# Properties predicted by machine learning for materials that may not exist

Crystal  Space group  System  Method  Result
HfSeS  Cmmm  -  ML-r2SCAN+rVV10  largest phonon band gap 1 1/cm
C₁₄H₁₂O₆S₃  C2/c  -  ML-HSE06  electronic polarisability 37.2 Å³ per formula unit
AlCo₃P₄  I4̄2m  -  ML-r²SCAN  effective e_33 along the optimum direction 0.25 C/m2
TlRb₃F₆  I4/mmm  -  ML-r²SCAN  electron effective mass along c 0.93 m_0
Au₅Cu₄Ge  P4/mmm  -  ML-r²SCAN  reflectivity for light of wavelength 450 nm 58.6 %
Ag₂SrLi₂As₂  R3̄m  -  ML-r2SCAN+rVV10  estimated smallest valence-to-conduction band separation at the same k-point 0.28 eV
Cu₄RuAg₅  P4/mmm  -  ML-r²SCAN  width of the energy range where the principal components of Re ε differ in sign 0.000 eV
CdGeN2  I-42d  (001) surface, from the bulk band edges  ML-HSE06  E_vac − E_CBM 4.79 eV
InZn₆Sc₇  P1̄  -  ML-r²SCAN  F_vib including zero-point energy at 600 K -166 meV atom⁻¹
Sr₂Al₅Si₂Ge₂Au₅  P4  -  ML-r²SCAN  mean ε2 over 800–2500 nm (interband only, no Drude term) 30.5
BaPd3In2  P63/mmc  -  ML-r²SCAN  inverse volume compressibility 66 GPa
ZnPt₂Y₃  P4/mmm  -  ML-r²SCAN  dip reflectivity R_dip 29.9 %